Estimates, from a fitted model

Columns: ML-estimated band-gap energy [eV]; ML-estimated nanoindentation hardness [HV]
CuBe2GaS4 = 3.34 595
Rb2Au(BrO3)5 = 2.94 184
Hf0.1Zr0.9O2 = 5.23 1121
YNaAg2Cl6 = 4.17 69
MoSe1.98S0.02 = 1.46 376
CsNbAs2S8 = 1.96 146
Cu2Zr(SO4)2 = 3.20 437
Cs2NaY0.4Sm0.6I6 (P21/c) = 3.58 67
CsBaPO4 = 6.89 278
H2.447Zn1.724Cl0.1Br0.9 = 4.59 116
In0.4Ga0.6As0.33P0.67 = 1.73 604
Nd2Nb2Se7Cl2 = 1.26 242
K2CuBr4 = 1.70 70
Se0.95O0.05 = 1.89 75
Te0.95S0.05O2 = 3.58 366
Ba3Tb1.9Gd0.1Cu2S2O5 = 2.89 431